Surrogate-model predictions for possibly hypothetical materials:

Calculations on the (11-20) surface of Gd8Bi2O15 in P-3m1 with ML-r2SCAN yield an ionization potential of 4.38 eV.

With ML-r2SCAN, we obtain for a (211)-oriented surface of orthorhombic Bi2Mo3O12 in Pbcn, #60 an ionization potential of 7.65 eV.

With ML-r²SCAN+rVV10, we obtain for a (110)-oriented surface of tetragonal AgGaSe2 in I-42d, #122 an ionization potential of 5.92 eV.

With ML-r2SCAN, we obtain for the (0001) surface of AgAcSe2 in R-3m an ionization potential of 5.41 eV.

With ML-r2SCAN, we obtain for the (11-26) surface of Mg2RuTa2O9 in R3c an ionization potential of 5.49 eV.

Calculations on the (0001) surface of Ba2CaH6 in P-6m2 with ML-r²SCAN+rVV10 yield an ionization potential of 4.14 eV.

Calculations on a (100)-oriented surface of monoclinic CaZnSnIrSbO8 in P21, #4 with ML-r2SCAN yield an ionization potential of 4.62 eV.

Calculations on a (010)-oriented surface of orthorhombic SrPdSe2 in Cmcm, #63 with ML-r2SCAN yield an ionization potential of 3.98 eV.

Calculations on a (110)-oriented surface of orthorhombic LiAuS in Cmcm, #63 with ML-r2SCAN yield an ionization potential of 4.98 eV.

Calculations on a (10-2)-oriented surface of monoclinic Y2IrO6 in P21/c, #14 with ML-r2SCAN yield an ionization potential of 6.24 eV.

With ML-r2SCAN, we obtain for a (010)-oriented surface of triclinic Ac4Ti3O12 in P-1, #2 an ionization potential of 5.57 eV.

With ML-r²SCAN+rVV10, we obtain for a (011)-oriented surface of monoclinic Ba2MgBr6 in P21/c, #14 an ionization potential of 6.89 eV.

Calculations on a (100)-oriented surface of orthorhombic CsZnSb2 in Pna21, #33 with ML-r²SCAN+rVV10 yield an ionization potential of 2.79 eV.

With ML-r²SCAN+rVV10, we obtain for a (11-20)-oriented surface of rhombohedral ThOSe in R3m, #160 an ionization potential of 4.77 eV.

Calculations on a (221)-oriented surface of monoclinic Sr3LaTlCCl14 in C2/c, #15 with ML-r2SCAN yield an ionization potential of 7.33 eV.

With ML-r2SCAN, we obtain for a (100)-oriented surface of orthorhombic Zn2TaN3 in Cmc21, #36 an ionization potential of 5.86 eV.

Calculations on the (110) surface of Ba2MgTeO6 in Fm-3m with ML-r²SCAN+U yield an ionization potential of 5.96 eV.

With ML-r²SCAN+rVV10, we obtain for a (101)-oriented surface of monoclinic Zr2InGa12O23 in Cm, #8 an ionization potential of 5.19 eV.

Calculations on a (10-12)-oriented surface of trigonal LaRhSeO6 in P-31c, #163 with ML-r2SCAN yield an ionization potential of 5.17 eV.

With ML-r²SCAN+rVV10, we obtain for the (001) surface of Cs4PdRuS2 in P212121 an ionization potential of 1.62 eV.

With ML-r2SCAN, we obtain for a (210)-oriented surface of orthorhombic BaB4N5H in Pnma, #62 an ionization potential of 4.68 eV.

Calculations on a (010)-oriented surface of orthorhombic CaFe2SbAsO7 in Pbam, #55 with ML-r2SCAN yield an ionization potential of 4.35 eV.

Calculations on a (100)-oriented surface of orthorhombic In4Se3 in Pnnm, #58 with ML-r²SCAN+rVV10 yield an ionization potential of 5.05 eV.

With ML-r²SCAN+U, we obtain for a (01-12)-oriented surface of rhombohedral CaBaO2 in R-3m, #166 an ionization potential of 3.27 eV.

Calculations on a (10-11)-oriented surface of rhombohedral MgTeF6 in R-3, #148 with ML-r²SCAN+U+rVV10 yield an ionization potential of 7.76 eV.

With ML-r2SCAN, we obtain for the (112) surface of MgZnS2 in P-4m2 an ionization potential of 6.53 eV.

Calculations on a (21-1)-oriented surface of monoclinic Ba2Ca2GeO6 in P21/c, #14 with ML-r2SCAN yield an ionization potential of 4.14 eV.

Calculations on a (41-1)-oriented surface of triclinic CuSi2Zr3Ta2O16 in P-1, #2 with ML-r2SCAN yield an ionization potential of 6.91 eV.

Calculations on the (110) surface of GeS2 in Ibam with ML-r²SCAN+rVV10 yield an ionization potential of 6.59 eV.

Calculations on a (010)-oriented surface of orthorhombic Cs2CoS2 in Ibam, #72 with ML-r²SCAN+rVV10 yield an ionization potential of 2.34 eV.

Calculations on a (21-31)-oriented surface of rhombohedral Cs2Pb(CO3)2 in R-3m, #166 with ML-r2SCAN yield an ionization potential of 4.47 eV.

Calculations on a (001)-oriented surface of monoclinic TiGe2O6 in C2/c, #15 with ML-r2SCAN yield an ionization potential of 8.13 eV.